Estimates, from a fitted model

Columns: ML-estimated band-gap energy [electron-volts]; ML-estimated atomic volume [Å³ per atom]; ML-estimated bulk modulus [GPa]; ML-estimated static dielectric constant
Cd0.9Sn0.1S is 2.42, 24.7, 56, 11
cubic Ni0.14OSr0.86 (space group Fm-3m) is 3.25, 15.98, 105, 13
CsKLu2S4 is 3.85, 26.3, 49.0, 11
RbHg0.9Cd0.1Br3 is 2.88, 35.0, 19.7, 12
Cs3In2Br9 is 3.54, 36.1, 11.8, 7.6
Ba2TmSbO6 is 4.32, 14.69, 152, 19
Fe2Si0.8Sn0.2Se4 is 0.76, 21.9, 41.9, 13
Sn0.2Ge0.8O2 is 4.28, 9.99, 228, 14
Ta2Sn5Sb4O20 is 3.46, 13.58, 91, 38
Mn0.2Sr0.8O is 3.09, 15.87, 100, 14
SrMgBiF is 0.99, 24.5, 45.6, 15
TlY0.2Ho0.8Te2.04 is 0.99, 33.4, 32.9, 22
BiBr0.52Cl0.48O is 2.88, 19.68, 48.6, 43
Rb2Sn(AuS2)2 is 2.80, 28.3, 16.6, 10
Sr0.98Cu0.02S2 is 2.29, 24.1, 53, 9
PbPdIrO6 is 0.59, 12.20, 155, 19
CsFeTe3O8 is 2.58, 16.94, 38.4, 15
La0.3Ca4.7As8 is 1.10, 24.3, 51, 20
Mn0.01Zn0.99Bi2O4 is 2.52, 15.49, 56, 23
monoclinic Ni0.3Sr2.7Se4O10Cl2 (space group C2/m) is 3.69, 17.10, 39.1, 7.9
Ge0.6Mo0.4Se2 is 1.10, 23.4, 34.0, 12
GaBr3O9 is 4.85, 14.77, 25.8, 7.7
Mg2GdInSe5 is 2.14, 24.9, 51, 15
Sr3ScS4Cl is 3.18, 24.9, 49.1, 12
Ba2MgP2 is 1.37, 29.8, 39.8, 19
YGeSbO6 is 4.72, 12.06, 162, 12
Cu2TeS3 is 1.32, 19.85, 51, 12
LiTbP3.98As0.02O12 is 7.62, 12.46, 63, 6.6
Cd0.06In0.94As0.9Te0.1 is 0.53, 28.5, 57, 15
Re2Pt3I6O22 is 1.80, 15.57, 40.5, 9
Ca0.9Sm1.1ZnO4 is 4.28, 13.34, 125, 18
Pb0.384Ba0.016Ca0.3Sr0.3MoO4 is 3.51, 14.26, 73, 14